These calculated values have been blurred a little, so none is exact.

The energy to transfer the dopant from the GaAs interior to the interface for Si replacing Ga or In at the interface of In0.5Ga0.5P grown on GaAs(001) (0.78×10¹⁴/cm²), according to approximate DFT (r2SCAN), is about -0.06 eV.
We consider B incorporated on Ge or Si sites at the boundary between the Si0.75Ge0.25 layer and the underlying Si(001) (1.69×10¹⁴/cm²) (remark: the alloy is an ordered stand-in), for which the approximate DFT (r2SCAN) energy to transfer the dopant from the Si0.75Ge0.25 interior to the interface is about 0.03 eV.
In the case of F_i at the In0.25Ga0.75N/GaN(0001) heterointerface (0.95×10¹⁴/cm²), the energy to transfer the dopant from the GaN interior to the interface from approximate DFT (r2SCAN) is about -0.5 eV.
Within the approximate hybrid DFT (HSE06) approximation, the energy to transfer the dopant from the In0.5Al0.5As interior to the interface for substitutional Sc on the Al, Ga or In site at the In0.5Al0.5As/In0.5Ga0.5As(001) heterointerface (1.44×10¹⁴/cm²) takes the value about -0.03 eV.
With the approximate DFT (r2SCAN) functional, the energy to transfer the dopant from the Al0.25Ga0.75N interior to the interface for Bi in place of N at the interface of Al0.25Ga0.75N on GaN(0001) (0.95×10¹⁴ per cm²) works out to -0.43 eV.
Using approximate DFT (r2SCAN), we find that the energy to transfer the dopant from the Si0.5Ge0.5 interior to the interface for Be in place of Ge or Si at the interface of Si0.5Ge0.5 on Si(110) (1.19×10¹⁴ per cm²) (remark: the alloy is an ordered stand-in) is 0.0 eV.
The approximate DFT (r2SCAN) number for the segregation energy from bulk Si of Be incorporated on Ge or Si sites at the boundary between the Si0.5Ge0.5 layer and the underlying Si(001) (1.69×10¹⁴/cm²) (remark: the alloy is an ordered stand-in) is about -0.5 eV.
